Neural-network predictions (not simulated directly).

Within ML-r2SCAN meta-GGA, Ac2Cu5MoRh2 (space group R-3m) is found to have a formation energy of -0.15 eV/atom.
Within ML-r²SCAN+rVV10, R-3m SmSI(0001) on Pm-3n V3Si(110) (remark: this method failed a lab check) is found to have a work of separation of 0.95 J/m².
A S_i center in Y2Se2S (space group C2/m) was studied in an ML model of the study of a defect (r²SCAN, against HSE06's band edges) (remark: further charges may be stable), where its defect's formation energy in mid-gap, under the growth that favours it equals 1.29 eV.
Within ML-HSE06 hybrid DFT, Bi6MgTa3O18 (space group P1) is found to have a predicted band gap of 0.89 eV.
amorphous Sb35Te32Zn25Se8 was studied in ML-r²SCAN+rVV10 (remark: a learned potential made the glass), where its Young's modulus equals 31.0 GPa.
amorphous Te82Sb12As6 was studied in ML-r²SCAN+rVV10 (remark: a learned potential made the glass), where its Young's modulus equals 19.9 GPa.
Within ML-HSE06 + SOC, the In0.5Al0.5As0.75Sb0.25/InAlAs (75% In) interface, pseudomorphic on Al0.25Ga0.75As(001) (remark: this method failed a lab check) is found to have a hole barrier from the first layer into the second of 0.21 eV.
R3m BaTiO3(11-20) on P42/mnm ZnF2(100) was studied in ML-r²SCAN+rVV10 with HSE06 band edges, where its valence offset (film less substrate) equals 2.06 eV.
ZrB12 on ZnSe(001) was studied in ML-r2SCAN meta-GGA, where its interface energy equals 1.49 J/m².
Within ML-r²SCAN+rVV10 with HSE06 band edges, cubic Mg2Si(110) on top of trigonal SrMg2As2(0001) is found to have a valence offset (film less substrate) of 0.80 eV.
Within ML-HSE06 + SOC, Si/Si0.59375Sn0.40625 on Ge(110) (remark: this method failed a lab check) is found to have an electron barrier from the first layer into the second of 0.11 eV.
Sr3(PO4)F3 (space group R3) was studied in ML-r2SCAN meta-GGA, where its mean electron effective mass equals 0.54 m_e.